Surrogate-model predictions for materials that may not exist (not first-principles results).

- Bi4As2Se3 [P-3m1], interstitial Co: an ML model of the study of a defect (r2SCAN+rVV10, against HSE06's band edges) (remark: further charges may be stable) ΔH_f of the defect at E_F = E_VBM + E_g/2 in its most favorable growth limit 0.9 eV